Predictions of a model fitted to DFT for known or invented materials (not calculations)

glassy Sc–Zr–O (37.2 at.% Sc, 2.4 at.% Zr and 60.5 at.% O)
functional: ML-r2SCAN+rVV10
remark: a learned potential made the glass
Young's modulus: 139 GPa

amorphous N43Si22B14H21 at 2.541 g/cm³
functional: ML-r2SCAN+rVV10
remark: a learned potential made the glass
Young's modulus: 182 GPa